formula, space group, system, method, remark, ΔHf (EF = E_VBM + Eg/2) [eV]
InAlTe3, Cc, "V on In's site, in the growth that favours it most", ML-r2SCAN+rVV10 with HSE06 band edges, further charges may be stable, 0.82
Ca5In2S8 (calcium indium sulfide), "P-3m1, No. 164", "calcium on the sulfur site (CaS), under the most favorable growth conditions for the defect", ML-r2SCAN with HSE06 band edges, further charges may be stable, 2.18
AgGeInTe4, "I-4, No. 82", "antimony substituting for germanium (SbGe), under the most favorable growth conditions for the defect", ML-r2SCAN+rVV10 with HSE06 band edges, further charges may be stable, 0.91
InAlSb2 (indium aluminum antimonide), "I-42d, No. 122", "germanium substituting for indium (GeIn), under the most favorable growth conditions for the defect", ML-r2SCAN+rVV10 with HSE06 band edges, further charges may be stable, 0.75